A fitted model's guesses:

hexagonal MoSe₂ (molybdenum selenide) (P6₃/mmc), Ni incorporated on the Mo sublattice (Ni_Mo) by ML-r²SCAN+rVV10 with HSE06 band edges (remark: further charges may be stable) → E(0/-) - E_VBM 0.68 eV
monoclinic Rb₄ThMo₄O₁₆ (rubidium thorium molybdenum oxide) (C2/c), Pd incorporated on the Th sublattice (Pd_Th) by ML-r²SCAN with HSE06 band edges (remark: further charges may be stable) → E(0/-) - E_VBM 2.36 eV
WSe2 (P63/mmc), Nb on W's site by ML-HSE06 hybrid DFT (remark: further charges may be stable) → E(0/-) - E_VBM 0.13 eV
orthorhombic Cs2 Cu3 P7 Pb2 Sn1 (Pmn2₁), C incorporated on the P sublattice (C_P) by ML-HSE06 hybrid DFT (remark: further charges may be stable) → E(0/-) - E_VBM 0.18 eV